# Output of a DFT surrogate (not first-principles results)

ML-r²SCAN run on Ba2Co2As2N (P-1) finished: optical reflectivity R at 633 nm = 40.5 %
ML-r²SCAN run on Cu3 S4 V1 (No. 215) finished: Poisson's ratio = 0.249
ML-r²SCAN run on LaZrCu3Ag (Pmmn) finished: ratio of absorption cross-section to particle volume for a small sphere suspended in water at wavelengths of 700 to 1350 nm = 5.12 μm²/μm³
ML-r²SCAN run on Ge6 Re6 Y1 (No. 71) finished: Debye-averaged speed of sound = 3.29 km/s
ML-r²SCAN run on Cu3 Hf2 Mg3 V2 (No. 59) finished: unscreened plasma energy of the conduction electrons = 2.69 eV
ML-HSE06 run on Ca3Ga3NbSi2O14 (P321) finished: RI = 1.79
ML-r²SCAN run on Al12 As1 In6 (No. 148) finished: optical reflectivity R at 550 nm = 83.6 %
ML-r2SCAN+SOC run on C13H15N2O5PS (No. 2) finished: conduction-band spin splitting = 0.0 meV